Machine-learning estimates, not calculations

compound; space group; case; method; remark; result
theta-Al2O3; -; H interstitial adjacent to a Cd substitutional on Al; ML-HSE06 hybrid DFT; shallow levels aren't counted; transition level above valence band (0/-2) 4.96 eV
Cu2O; No. 224; migration of the Ta interstitial, cuprite, +2 charge state; ML-HSE06 hybrid DFT; -; migration barrier 0.84 eV
GaSb; -; Re–vacancy pair moving on the Ga sublattice, +1 charge state; ML-estimated r2SCAN meta-GGA; -; migration barrier 1.84 eV
rhombohedral LaAlO3; R-3c; Ga on Al's site next to Si on Al's site; ML-HSE06 hybrid DFT; -; binding energy (positive if they attract) (Ga_Al(+1) + Si_Al(+1) → Ga_Al–Si_Al(+2)) 0 eV
diamond cubic Si; Fd-3m; Ta on Si's site next to interstitial Si; estimated HSE06 hybrid DFT; shallow levels aren't counted; transition level below conduction band (+1/0) 0.61 eV
ZnTe; -; Ni interstitial adjacent to a Na interstitial; ML-predicted HSE06 hybrid DFT; shallow levels aren't counted; transition level above valence band (+2/+1) 0.18 eV
HfO2; No. 14; migration of the vanadium interstitial, monoclinic, +3 charge state; ML-estimated HSE06 hybrid DFT; -; migration barrier 2.53 eV
rutile SnO2; -; Sn vacancy adjacent to a C substitutional on O; surrogate HSE06 hybrid DFT; shallow levels aren't counted; transition level above valence band (+4/+3) 1.17 eV